| crystal | symmetry | method | remark | result |
|---|---|---|---|---|
| Bi2YLi3Se6 | C2/m | ML-DFT-r2SCAN | - | compression modulus 41.2 GPa |
| bilayer SnI2 | - | ML-r2SCAN+rVV10 | this method failed a lab check | W_sep 0.186 J m-2 |